Estimates from a network trained on simulations for possibly hypothetical materials (not first-principles results):

Calculations on orthorhombic SrSn(111)/zircon-type hafnium silicate (101) with ML-r²SCAN+rVV10 (remark: this method failed a lab check) yield a separation work of 1.32 J m⁻².

Calculations on tetragonal MgAs4(100)/cubic rubidium hexachloroplatinate (110) with ML-r²SCAN+rVV10 (remark: this method failed a lab check) yield a separation work of 0.43 J m⁻².

With ML-r²SCAN+rVV10, we obtain for α-BiTaO4(010)/orthorhombic nickel monosilicide (001) (remark: this method failed a lab check) a separation work of 1.62 J m⁻².

Calculations on bcc niobium(100)/cubic lead sulfide (110) with ML-r²SCAN+rVV10 (remark: this method failed a lab check) yield a separation work of 2.58 J m⁻².

With ML-r²SCAN+rVV10, we obtain for cubic hafnium dodecaboride (111)/rhombohedral yttrium oxyfluoride (0001) (remark: this method failed a lab check) a separation work of 0.56 J m⁻².

With ML-r²SCAN+rVV10, we obtain for hexagonal Mn5Ge3(10-10)/cubic YbHg(110) (remark: this method failed a lab check) a separation work of 2.16 J m⁻².

With ML-r²SCAN+rVV10, we obtain for R3m InSe(0001) on F-43m Li2AgSb(110) (remark: this method failed a lab check) a separation work of 0.35 J m⁻².

Calculations on antifluorite magnesium silicide (110)/perovskite SrBiO3(011) with ML-r²SCAN+rVV10 (remark: this method failed a lab check) yield a separation work of 2.62 J m⁻².

Calculations on rutile iridium oxide (101)/rock-salt sodium hydride (100) with ML-r²SCAN+rVV10 (remark: this method failed a lab check) yield a separation work of 1.45 J m⁻².

With ML-r²SCAN+rVV10, we obtain for tetragonal Th2N2Te(101)/tetragonal silver aluminum sulfide (101) (remark: this method failed a lab check) a separation work of 1.10 J m⁻².

With ML-r²SCAN+rVV10, we obtain for AlB2-type yttrium disilicide (10-11)/orthorhombic zinc orthostannate (101) [spinel (111)] (remark: this method failed a lab check) a separation work of 1.65 J m⁻².

Calculations on hexagonal PtSn(10-10)/L12 CuAu3(111) with ML-r²SCAN+rVV10 (remark: this method failed a lab check) yield a separation work of 1.90 J m⁻².